Rough figures, taken from calculations and perturbed at random

When Sr on Zr's site next to Ti on Zr's site in monoclinic ZrO2 [P21/c] is calculated with approximate HSE06, the binding energy of the -2 complex is 0.65 eV.
When the In_Hf-Zr_Hf complex in monoclinic HfO2 is calculated with approximate HSE06, the 0/-1 charge-state transition energy above the VBM is 0.58 eV.
We ran approximate HSE06 on Mg on Si's site next to O on N's site in beta-Si3N4 [P63/m] and found that its pair binding energy at total charge -1 is 2.68 eV.
When the +4 state of Ge interstitial in α-Al2O3 is calculated with approximate r2SCAN, the diffusion barrier (in all three dimensions) is 3.68 eV.
When the Ge_Si-Fe_i complex in diamond cubic Si [Fd-3m] is calculated with approximate HSE06, the binding energy (positive if they attract) (Fermi level at mid-gap) is 0.3 eV.
When interstitially diffusing Fe in the +1 charge state in WS2 (bulk 2H, unpaired electrons: 3) is calculated with approximate r2SCAN, the migration barrier (within the (0 0 1) plane) is 0.7 eV.
When the Zn_Ga substitutional defect and one Ca atom in place of a host Ga atom side by side in wurtzite GaN is calculated with approximate HSE06, the charge-conserving binding energy for Ca_Ga(-1) + Zn_Ga(-1) → Ca_Ga–Zn_Ga(-2) is -0.44 eV.
When a vacancy on the Ga sublattice directly beside the As vacancy in zinc-blende GaAs is calculated with approximate HSE06, the +1/0 thermodynamic level (from VBM) is 0.27 eV.